Surrogate-model predictions

## ruthenium diboride (110) with a Ru5Si3(110) overlayer
ML-r²SCAN+rVV10 results
ideal work of separation: 4.49 J m-2

## Pm-3m BaMoO3(110) on P4/nmm BaZrN2(001)
ML-r²SCAN+rVV10 results
remark: this method failed a lab check: work of separation
ideal work of separation: 0.71 J m-2

## Mg(0001) on MgF2(101) (rutile structure)
ML-r²SCAN+rVV10 results
remark: this method failed a lab check: a work of adhesion's change between two substrates
ideal work of separation: 0.49 J m-2

## Ga(010) on AlF3(01−12) (rhombohedral trifluoride structure)
ML-r²SCAN+rVV10 results
remark: this method failed a lab check: a work of adhesion's change between two substrates
ideal work of separation: 0.33 J m-2

## gallium(II) sulfide (0001) with a Pt2Ge3(100) overlayer
ML-r²SCAN+rVV10 results
remark: this method failed a lab check: work of separation
ideal work of separation: 0.7 J m-2

## tetragonal hafnium oxide (100) with a titanium cobalt antimonide (110) overlayer
ML-r²SCAN+rVV10 results
ideal work of separation: 1.63 J m-2

## Pnma IrGe(001) on P63mc InN(11-20)
ML-r²SCAN+rVV10 results
remark: this method failed a lab check: work of separation
ideal work of separation: 2.11 J m-2

## R-3m SmSI(0001) on F-43m InSb(111)A
ML-r²SCAN+rVV10 results
ideal work of separation: 0.29 J m-2

## LaGa2(0001) with a titanium monoboride (001) overlayer
ML-r²SCAN+rVV10 results
ideal work of separation: 3.08 J m-2

## Li2PdO2(001) with a lead(100) overlayer
ML-r²SCAN+rVV10 results
remark: this method failed a lab check: work of separation
ideal work of separation: 0.41 J m-2

## rhodium(110) with a nickel monosilicide (111) overlayer
ML-r²SCAN+rVV10 results
ideal work of separation: 5.33 J m-2

## Ti5Al2C3(0001) with an AlB2-type yttrium disilicide (10-10) overlayer
ML-r²SCAN+rVV10 results
ideal work of separation: 3.57 J m-2

## silicon carbide (100) [F-43m] with a Cu2HgSiTe4(001) overlayer
ML-r²SCAN+rVV10 results
ideal work of separation: 2.41 J m-2

## Hf5Ge3(10-10) with a SrHg(100) overlayer
ML-r²SCAN+rVV10 results
ideal work of separation: 2.24 J m-2

## Fm-3m YSe(100) on P42/mnm RuO2(100)
ML-r²SCAN+rVV10 results
ideal work of separation: 3.19 J m-2

## Fm-3m DyH2(111) on P63/mmc InGaO3(0001)
ML-r²SCAN+rVV10 results
remark: this method failed a lab check: work of separation
ideal work of separation: 2.14 J m-2

## rhodium(100) with a ScPt3(100) overlayer
ML-r²SCAN+rVV10 results
ideal work of separation: 4.49 J m-2

## P-6m2 WC(10-10) on Im-3m Na(110)
ML-r²SCAN+rVV10 results
ideal work of separation: 1.71 J m-2

## dysprosium(0001) with a TbMg(111) overlayer
ML-r²SCAN+rVV10 results
ideal work of separation: 1.88 J m-2

## tin dioxide (110) with a cubic lanthanum(111) overlayer
ML-r²SCAN+rVV10 results
remark: this method failed a lab check: work of separation
ideal work of separation: 3.26 J m-2

## SrPd2(111) with a Ti3AlN(100) overlayer
ML-r²SCAN+rVV10 results
ideal work of separation: 2.14 J m-2

## CaCd2As2(0001) with a Mo3Ge(111) overlayer
ML-r²SCAN+rVV10 results
remark: this method failed a lab check: work of separation
ideal work of separation: 2.11 J m-2

## CuZn(110) coating on 4H-structured silicon carbide (10−10)
ML-r²SCAN+rVV10 results
remark: this method failed its lab check
ideal work of separation: 2.6 J m-2

## Ir3Si(001) with a MnIr(112) overlayer
ML-r²SCAN+rVV10 results
ideal work of separation: 4.86 J m-2